Estimates, from a fitted model

Table. ML-estimated band gap [electronvolts].
Sr0.5Eu0.5LuCuS3: 2.00
NaMg2Nb3O10: 3.83
RbVCuPbO5: 1.83
Rb3K9(PS4)4: 3.65
Mn0.54Zn0.46GeN2: 2.62
NbZn2BO6: 3.75
H2Se (hydrogen selenide): 4.24
MgNd2Se4: 2.20